ML estimates for materials that may not exist (not first-principles results)

When Cu(111)/MgCl2(0001) is calculated with ML-r²SCAN+rVV10 with HSE06 band edges (remark: this method failed a lab check), the electron barrier is 2.32 eV.
We ran ML-r²SCAN+rVV10 with HSE06 band edges on Zr2Si(101)/hexagonal BN(0001) (remark: this method failed a lab check) and found that its electron barrier is 1.50 eV.
We ran ML-r²SCAN+rVV10 with HSE06 band edges on Pa(110)/BaSe(100) (remark: this method failed a lab check) and found that its electron barrier is 0.14 eV.
We ran ML-r²SCAN+rVV10 with HSE06 band edges on P63/mmc Mg(0001) on Pnma SrHfO3(010) (remark: this method failed a lab check) and found that its electron barrier is 1.22 eV.